Calculated results with some random noise added

At the approximate DFT-HSE06 level, La on Hf's site next to Nb on Hf's site in monoclinic HfO2 (space group P21/c) shows a binding energy (positive if they attract) (La_Hf(0) + Nb_Hf(+1) → La_Hf–Nb_Hf(+1)) of 0.67 eV.